Surrogate-model predictions

Within surrogate HSE, As on Si's site next to Be on Si's site in α-quartz SiO2 (P3221) is found to have a binding energy (positive if they attract) (Fermi level at the valence band's top) of 0.22 eV. Within ML-HSE, the (Fᵢ–Al_Mo) defect complex in 2H-MoS₂ (P6₃/mmc) is found to have a binding energy (positive if they attract) (Al_Mo(-2) + F_i(-1) → Al_Mo–F_i(-3)) of -0.52 eV. The (In_Al–Be_Al) defect complex in alpha-Al₂O₃ (R-3c) was studied in ML-predicted HSE (remark: shallow levels aren't counted), where its transition level below conduction band (-1/-3) equals 0.08 eV. The (Crᵢ–Al_Ge) defect complex in rutile GeO₂ (P4₂/mnm) was studied in surrogate HSE, where its binding energy (positive if they attract) (Al_Ge(-1) + Cr_i(+1) → Al_Ge–Cr_i(0)) equals 0.66 eV. The (Kᵢ–Si_Hf) defect complex in ferroelectric orthorhombic HfO₂ was studied in ML-estimated HSE, where its binding energy (positive if they attract) (Fermi level at the conduction band's bottom) equals 0.36 eV. The (Gaᵢ–Cu_Ga) defect complex in Ga1 N1 was studied in ML-HSE, where its binding energy (positive if they attract) (Cu_Ga(-1) + Ga_i(+3) → Cu_Ga–Ga_i(+2)) equals 3.41 eV. A pair made of vanadium at an interstitial site and substitutional Ga in Si was studied in ML-predicted HSE, where its binding energy (positive if they attract) (Ga_Si(-1) + vanadium_i(+1) → Ga_Si–vanadium_i(0)) equals 0.66 eV. The (Hᵢ–Mo_Sn) defect complex in rutile SnO₂ was studied in ML-HSE, where its binding energy (positive if they attract) (between neutral defects) equals 0.2 eV. The (Cd_In–Ag_In) defect complex in In1 P1 was studied in estimated HSE, where its binding energy (positive if they attract) (Fermi level at the valence band's top) equals 0.28 eV. Within surrogate HSE, the (Y_Hf–K_Hf) defect complex in ordered Hf₀.₅Zr₀.₅O₂ (Pc) (an ordered alloy) (remark: shallow levels aren't counted) is found to have a transition level above valence band (+2/+1) of 0.38 eV. Within surrogate HSE, the (Cuᵢ–Sn_C) defect complex in C (Fd-3m) (remark: shallow levels aren't counted) is found to have a transition level below conduction band (0/-1) of 1.23 eV. Within ML-HSE, the (Zn_Ge–Zn_Ge) defect complex in Ge (remark: shallow levels aren't counted) is found to have a transition level above valence band (-1/-2) of 0.15 eV. Within ML-predicted HSE, the (Hf_In–Be_In) defect complex in bixbyite In₂O₃ (Ia-3) (remark: shallow levels aren't counted) is found to have a transition level above valence band (+1/0) of 0.82 eV. Y on Si's site next to interstitial Mn in Si2N2O (Cmc21) was studied in ML-predicted HSE, where its binding energy (positive if they attract) (Fermi level at mid-gap) equals 1.34 eV. The (Sn_Zn–Hf_Zn) defect complex in O1 Zn1 was studied in surrogate HSE (remark: shallow levels aren't counted), where its transition level below conduction band (+4/+3) equals 0.96 eV. Within surrogate HSE, the (v_Ga–Sn_Ga) defect complex in CuAu-I ordered In₀.₅Ga₀.₅As (P-4m2) (an ordered alloy) is found to have a binding energy (positive if they attract) (between neutral defects) of 0.93 eV. The (v_Si–Sc_Si) defect complex in β-Si₃N₄ was studied in surrogate HSE, where its binding energy (positive if they attract) (Sc_Si(-1) + v_Si(0) → Sc_Si–v_Si(-1)) equals 1.01 eV. The (Nᵢ–Clᵢ) defect complex in 3C-SiC (F-43m) was studied in surrogate HSE (remark: shallow levels aren't counted), where its transition level below conduction band (+1/0) equals 1.44 eV. Ti on Mg's site next to interstitial Co in MgO (Fm-3m) was studied in ML-HSE, where its binding energy (positive if they attract) (Ti_Mg(+2) + Co_i(+1) → Ti_Mg–Co_i(+3)) equals -0.7 eV. Ca on Ga's site next to F on P's site in zinc-blende GaP (F-43m) was studied in ML-HSE, where its binding energy (positive if they attract) (between neutral defects) equals 2.82 eV. Within ML-estimated HSE, Zr on O's site next to interstitial Li in monoclinic ZrO2 (P21/c) is found to have a binding energy (positive if they attract) (Fermi level at the conduction band's bottom) of 0.72 eV. The (Zr_La–In_La) defect complex in hexagonal La₂O₃ was studied in surrogate HSE, where its binding energy (positive if they attract) (In_La(-2) + Zr_La(0) → In_La–Zr_La(-2)) equals 0.37 eV. Within ML-estimated r²SCAN, the Zr–vacancy pair moving on the Be sublattice in Be1 O1 (P6₃mc) (wurtzite, q=-2) is found to have a migration barrier of 2.47 eV. Within ML-HSE, the (Cl_O–Ca_Ti) defect complex in anatase TiO₂ is found to have a binding energy (positive if they attract) (between neutral defects) of 2.69 eV. Within ML-predicted HSE, Al on Ga's site next to Na on Ga's site in β-Ga2O3 (C2/m) is found to have a binding energy (positive if they attract) (between neutral defects) of 0.1 eV. Within surrogate HSE, the Zr–vacancy pair moving on the Y sublattice in F1 O1 Y1 (R-3m) (rhombohedral, q=-2) is found to have a migration barrier of 3.22 eV. Ca interstitial migration in O4 Si1 Zr1 (I4₁/amd) (zircon-type, q=+2) was studied in surrogate r²SCAN, where its migration barrier equals 0.31 eV. The (Mg_W–Al_W) defect complex in tungstenite (WS₂) (P6₃/mmc) was studied in ML-HSE (remark: shallow levels aren't counted), where its transition level above valence band (-1/-2) equals 0.61 eV. The (Naᵢ–v_Si) defect complex in hafnon (HfSiO₄) was studied in ML-estimated HSE, where its binding energy (positive if they attract) (v_Si(-4) + Na_i(+1) → v_Si–Na_i(-3)) equals 4.11 eV. I interstitial migration in As1 Ga1 (q=+1) was studied in estimated r²SCAN, where its migration barrier equals 1.14 eV. Within surrogate HSE, the (Sc_Ti–Ge_Sr) defect complex in tetragonal SrTiO₃ is found to have a binding energy (positive if they attract) (Ge_Sr(+2) + Sc_Ti(-1) → Ge_Sr–Sc_Ti(+1)) of 0.17 eV. The (F_O–C_O) defect complex in cubic Y₂O₃ was studied in surrogate HSE (remark: shallow levels aren't counted), where its transition level above valence band (+1/0) equals 3.01 eV.